According to ML-PBEsol, YCu2Ge2 (space group R3m) has a bulk modulus of 108 GPa.

According to ML-r2SCAN, V(N) (q = 0) in La3MoN3 (space group R-3, no. 148) (N-rich) has a formation energy of 3.09 eV.